Rough figures, taken from calculations and perturbed at random.

Here the work of separation with slabs frozen at the interface geometry for IrRu in contact with HfSiO$_4$ (remark: a learned potential made the glass) is given by approximate DFT-r2SCAN as 1.30 J/m2.
The value we adopt for the approximate DFT-HSE06 metastable E(-/2-) - E$_{VBM}$ of the V$_{Si}$–P$_{Si}$ pair in zircon-type ZrSiO$_4$ (remark: P_Si–v_Si can rearrange into a lower defect) is about 2.20 eV.
The approximate DFT-r2SCAN prediction for the pairing energy (W$_{Hf}^{••}$ + O$_{i}^{×}$ ⇌ (W$_{Hf}$–O$_{i}$)$^{••}$, positive means attraction) of the O$_{i}$–W$_{Hf}$ pair in ZrHfO$_4$ (Pc, an ordered alloy) is -0.22 eV.
Result for the F$_{i}$–Sn$_{Hf}$ pair in monoclinic HfO$_2$ (remark: Sn_Hf–F_i(+1) can rearrange into a lower defect; Sn_Hf–F_i(+1) is lower with its parts further apart; Sn_Hf–F_i can rearrange into a lower defect), approximate PBE0 level, E(+/0) - E$_{VBM}$: about 1.55 eV.
Within approximate DFT-r2SCAN, the interface segregation energy with respect to a bulk-like site in GaAs for substitutional Cd on the Ga or In site at the In$_{0.25}$Ga$_{0.75}$As/GaAs(001) heterointerface (1.56×10¹⁴ per cm²) comes to about -0.2 eV.
Using approximate r²SCAN+rVV10 with HSE06 band edges, we find that the conduction band step from the substrate to the film for the cubic CdS(110)/K$_2$Pt(110) heterojunction is about -1.6 eV.
